Machine-learning estimates, not calculations

* AlInAs₂(112) (P4̄m2) [zincblende (110)] on ZnTe(110) (F4̄3m): ML-r2SCAN+rVV10 W_sep 1.21 J/m^2
* SiO₂(001) (I4̄2d) on AlAsO₄(011̄2) (P3₁21): ML-r2SCAN+rVV10 W_sep 2.28 J/m^2
* F-43m TiCoSb(110) on R-3m KSmS2(10-14): ML-r2SCAN+rVV10 W_sep 1.07 J/m^2
* Mo(110) (Im3̄m) on Dy₂O₂Te(101) (I4/mmm): ML-r2SCAN+rVV10 (remark: this method failed a lab check: work of separation) W_sep 1.72 J/m^2
* SiO₂(100) (P4₁2₁2) on CaO(100) (Fm3̄m): ML-r2SCAN+rVV10 W_sep 2.34 J/m^2
* Pm-3m ZrRh3(110) on P21/c XeF4(10-2): ML-r2SCAN+rVV10 (remark: this method failed a lab check: work of separation) W_sep 6.74 J/m^2
* MoP₂(010) (Cmc2₁) on LaOF(100) (P4/nmm): ML-r2SCAN+rVV10 (remark: this method failed a lab check: work of separation) W_sep 0.53 J/m^2
* Pnma Pt3Ge2(100) on P3221 SiO2(10-11): ML-r2SCAN+rVV10 (remark: this method failed a lab check: work of separation) W_sep 1.73 J/m^2
* Ni₃Sn₄(201̄) (C2/m) on ZrB₂(101̄1) (P6/mmm): ML-r2SCAN+rVV10 W_sep 2.75 J/m^2
* NdMg₂(111) (Fd3̄m) on BP(111)B (F4̄3m): ML-r2SCAN+rVV10 (remark: this method failed a lab check: work of separation) W_sep 2.87 J/m^2
* Mo(110) (Im3̄m) on Li₂PdO₂(001) (Immm): ML-r2SCAN+rVV10 (remark: this method failed a lab check: work of separation) W_sep 1.54 J/m^2
* Tm(0001) (P6₃/mmc) on PtIn₂(110) (Fm3̄m): ML-r2SCAN+rVV10 W_sep 2.93 J/m^2